Machine-learning estimates, not calculations

Migration of the Sc_Cd–V_Cd pair in zinc-blende CdTe (q = -1) was studied in estimated r²SCAN, where its migration barrier equals 1.17 eV.